Surrogate-model predictions

Task: estimate the ML-estimated r²SCAN+rVV10 result for a ZnSnSb2(110) (I-42d)/YNiSb(110) (F-43m) stack.
Answer: work of separation 1.9 J/m²

Q: What does ML-estimated r²SCAN+rVV10 give for a ZnGeAs2(110) (I-42d)/CaZrO3(001) (Pnma) stack?
A: The work of separation is 1.1 J/m².

Task: estimate the ML-estimated r²SCAN+rVV10 result for a ZrC(100) (Fm-3m)/VB2(10-12) (P6/mmm) stack.
Answer: work of separation 2.8 J/m²

Task: estimate the ML-estimated r²SCAN+rVV10 result for P42/n Zr3Ge(100) on Pm-3m TaIr3(100).
Answer: work of separation 5.1 J/m²

Q: What does ML-estimated r²SCAN+rVV10 give for Fm-3m PbF2(111) on F-43m CdSe(111)A?
A: The work of separation is 0.7 J/m².

Q: What does ML-estimated r²SCAN+rVV10 give for an YPd3(111) (Pm-3m)/Ta2Si(112) (I4/mcm) stack?
A: The work of separation is 3.6 J/m².

Task: estimate the ML-estimated r²SCAN+rVV10 result for a BaSnF6(11-20) (R-3)/LaSeF(0001) (P63/mmc) stack.
Answer: work of separation 0.8 J/m²

Task: estimate the ML-estimated r²SCAN+rVV10 result for a Mg(0001) (P63/mmc)/IrSb3(110) (Im-3) stack (remark: this method failed a lab check: work of separation).
Answer: work of separation 1.7 J/m²

Task: estimate the ML-estimated r²SCAN+rVV10 result for a La(111) (Fm-3m)/Th(111) (Fm-3m) stack.
Answer: work of separation 1.9 J/m²

Q: What does ML-estimated r²SCAN+rVV10 give for a Ba3V2O8(01-12) (R-3m)/LaCuOSe(102) (P4/nmm) stack?
A: The work of separation is 0.9 J/m².

Task: estimate the ML-estimated r²SCAN+rVV10 result for an Y2C(10-14) (R-3m)/NdCd(110) (Pm-3m) stack.
Answer: work of separation 1.7 J/m²

Q: What does ML-estimated r²SCAN+rVV10 give for I4/mmm Mn2Au(110) on R-3m PdCoO2(0001)?
A: The work of separation is 4.4 J/m².

Task: estimate the ML-estimated r²SCAN+rVV10 result for a LaGa2(10-12) (P6/mmm)/BaO2(001) (I4/mmm) stack (remark: this method failed a lab check: work of separation).
Answer: work of separation 1.7 J/m²

Q: What does ML-estimated r²SCAN+rVV10 give for a CdSnAs2(100) (I-42d)/Cu2ZnGeTe4(001) (I-4) stack?
A: The work of separation is 0.7 J/m².

Task: estimate the ML-estimated r²SCAN+rVV10 result for TaN-terminated Ta2N(11−21) covered by AgMg(110) (remark: this method has passed no lab check, and failed one on pairs that react).
Answer: work of separation 2.3 J/m²

Q: What does ML-estimated r²SCAN+rVV10 give for P-3m1 Ta2C(01-11) on Pm-3m NbIr3(110)?
A: The work of separation is 5.6 J/m².

Q: What does ML-estimated r²SCAN+rVV10 give for Ni2Si(210) covered by Ce(001) (remark: this method has passed no lab check, and failed one on pairs that react)?
A: The work of separation is 3.2 J/m².

Q: What does ML-estimated r²SCAN+rVV10 give for Cmcm YSi(010) on I41/amd Mg2NF(101) (remark: this method failed a lab check: work of separation)?
A: The work of separation is 1.2 J/m².

Task: estimate the ML-estimated r²SCAN+rVV10 result for a Nb3Sn(110) (Pm-3n)/Lu2WO6(101) (P2/c) stack (remark: this method failed a lab check: work of separation).
Answer: work of separation 2.6 J/m²

Task: estimate the ML-estimated r²SCAN+rVV10 result for Ti-terminated Ti5Si3(0001) covered by Y(0001) (remark: this method has passed no lab check, and failed one on pairs that react).
Answer: work of separation 2.7 J/m²

Task: estimate the ML-estimated r²SCAN+rVV10 result for a TiIr3(110) (Pm-3m)/B13C2(01-12) (R-3m) stack.
Answer: work of separation 4.9 J/m²

Task: estimate the ML-estimated r²SCAN+rVV10 result for a NaH(100) (Fm-3m)/K2PdCl4(001) (P4/mmm) stack.
Answer: work of separation 0.3 J/m²

Task: estimate the ML-estimated r²SCAN+rVV10 result for a NaF(100) (Fm-3m)/La2SiO5(100) (P21/c) stack.
Answer: work of separation 0.8 J/m²

Task: estimate the ML-estimated r²SCAN+rVV10 result for P63/mmc AuSn(0001) on P63/mmc Sm(0001).
Answer: work of separation 3.1 J/m²